LiMnI3 (C2/m) by ML-r²SCAN+U+rVV10 -> conduction-band effective mass 3.1 m_0
erbium cobalt oxide ErCoO3 (Pnma, orthorhombic) by ML-r²SCAN+U -> conduction-band effective mass 1.43 m_0
yttrium indium telluride YInTe3 (C2/c, monoclinic) by ML-r²SCAN+rVV10 -> conduction-band effective mass 0.51 m_0
PtAlNbO6 (P1) by ML-r2SCAN -> conduction-band effective mass 1.06 m_0
ZnCaSnO4 (Imma) by ML-r²SCAN+U -> conduction-band effective mass 0.31 m_0
thallium cadmium tin selenide Tl2CdSnSe4 (I-42m, tetragonal) by ML-r²SCAN+rVV10 -> conduction-band effective mass 0.40 m_0
Ra15Zr2Ti3S25 (C2/m) by ML-r2SCAN -> conduction-band effective mass 3.0 m_0
MgAl2Sn2B4S12 (Fdd2, orthorhombic) by ML-r2SCAN -> conduction-band effective mass 1.36 m_0